Neural-network predictions for possibly hypothetical materials (not calculations)

When the (100) face of Ti2Ga2Zn in P4/mbm, #127 is calculated with ML-r2SCAN+rVV10, the electron work function is 4.34 eV. We ran ML-HSE06 + spin-orbit coupling on Al0.5Ga0.5As0.9375Sb0.0625/Al0.3125Ga0.6875As0.625P0.375 on GaAs(001) (remark: this method failed a lab check) and found that its valence band offset of Al0.5Ga0.5As0.9375Sb0.0625 with respect to Al0.3125Ga0.6875As0.625P0.375 is 0.15 eV. We ran ML-r²SCAN on Sr4MgNiW2O12 in P4/m, #83 and found that its modulus of elasticity in shear is 77 GPa. When the (001) face of MgTaNbO6 in P2_12_12, #18 is calculated with ML-r2SCAN+rVV10, the E_vac − E_VBM is 7.74 eV. When the GaSb/Cd0.375Mg0.625S0.4375Se0.5625 heterojunction, pseudomorphic on InP(001) is calculated with ML-HSE06 + spin-orbit coupling (remark: this method failed a lab check), the conduction band offset of Cd0.375Mg0.625S0.4375Se0.5625 with respect to GaSb is -0.30 eV. When the (110) face of magnesium germanium nitride in I-42d, #122 is calculated with ML-r²SCAN, the r²SCAN adsorption energy of S is -0.64 eV. When H26C14Se5N2O4 in I4_1/amd, #141 is calculated with ML-r2SCAN+rVV10, the hole effective mass mp* is 5.1 m0. We ran ML-r²SCAN on Ba2NaNb5Sn2O18 in P4bm, #100 and found that its estimated VBM–CBM gap is 1.31 eV. When the interface between Ba(110) and AlF3(11−20) (rhombohedral trifluoride structure) is calculated with ML-r2SCAN+rVV10 (remark: this method failed a lab check), the ideal work of separation is 0.98 J/m². We ran ML-r2SCAN with HSE06 band edges on Co substituting for Ga in Ga3AlN4 in Pm, #6 (remark: further charges may be stable) and found that its donor level (+/0) above Ev is 0.83 eV. We ran ML-r2SCAN+rVV10 with HSE06 band edges on InSbS3(001)/BaHCl(001) and found that its valence band offset of InSbS3 with respect to BaHCl is -0.15 eV. We ran ML-r2SCAN+rVV10 on amorphous Sb17Si6Te77 (remark: a learned potential made the glass) and found that its formation energy is 0.05 eV per atom. We ran ML-r²SCAN on Ti4C2N in P3_121, #152 and found that its ħω_p is 2.54 eV. We ran ML-HSE06 on C22H32N2O11 in P1, #1 and found that its estimated VBM–CBM gap is 4.64 eV. We ran ML-HSE06 on amorphous Ga72Ti16Sc12 oxynitride with 9% N (remark: a learned potential made the glass) and found that its estimated band gap including tail states is 3.89 eV. When B substituting for Si in CdSiAsP in Cc, #9 is calculated with ML-HSE06 (remark: further charges may be stable), the acceptor level (0/-) above Ev is 0.03 eV.